Estimates for ideal, clean interfaces

| Crystal | Theory | Remark | Interfacial work of separation [J m⁻²] |
|---|---|---|---|
| tetragonal Nb5Ge3(110)/tetragonal Mo5Ge3(110) | ML-estimated r2SCAN+rVV10 | - | 4.7 |
| tetragonal YSi2(001)/monoclinic Ga2Se3(010) | ML-estimated r2SCAN+rVV10 | this method failed a lab check: work of separation | 0.6 |
| Pnma FeB(001) on Pnnm FeP2(101) | ML-estimated r2SCAN+rVV10 | this method failed a lab check: work of separation | 3.2 |
| hexagonal Pm(0001)/trigonal SrMg2N2(0001) | ML-estimated r2SCAN+rVV10 | this method failed a lab check: work of separation | 1.9 |
| rhombohedral Sr3P2O8(0001)/cubic Rb2O(111) | ML-estimated r2SCAN+rVV10 | - | 0.6 |
| Pm-3m CoAl(110) on Im-3m Cr(100) | ML-estimated r2SCAN+rVV10 | - | 3.6 |
| orthorhombic Cr3C2(101)/tetragonal Sn(110) | ML-estimated r2SCAN+rVV10 | - | 2.4 |
| fcc Cu(111)/tetragonal Zr2Si(001) | ML-estimated r2SCAN+rVV10 | - | 3.4 |
| MAX-phase V2GaC(0001)/orthorhombic BaI2(001) | ML-estimated r2SCAN+rVV10 | this method failed a lab check: work of separation | 1 |
| hexagonal Mg(10-10)/cubic YNiBi(110) | ML-estimated r2SCAN+rVV10 | this method failed a lab check: work of separation | 1.4 |
| body-centered cubic Mo(100)/tetragonal CdZnTe2(001) [zincblende (100)] | ML-estimated r2SCAN+rVV10 | this method failed a lab check: work of separation | 2.3 |
| hexagonal Co(0001)/cubic Nb3Ge(111) | ML-estimated r2SCAN+rVV10 | - | 3.6 |
| orthorhombic LaGaO3(100)/α-SrTa2O6(001) | ML-estimated r2SCAN+rVV10 | - | 1.7 |
| cubic Fe(110)/tetragonal Y2BiO2(103) | ML-estimated r2SCAN+rVV10 | - | 2.2 |
| orthorhombic ZnCl2(110)/hexagonal AlN(10-10) | ML-estimated r2SCAN+rVV10 | - | 1.1 |
| orthorhombic Rh2O3(100)/α-Li3N(10-10) | ML-estimated r2SCAN+rVV10 | - | 3.2 |